Machine-learning estimates, not calculations

The Ni_Si–V_Si complex carrying total charge +1 in 4H-SiC was studied in ML-predicted r2SCAN, where its migration enthalpy equals 4.53 eV.